Y3Si2As2P3O21 [P-1] | ML-r2SCAN meta-GGA | conduction-band effective mass 1.01 mₑ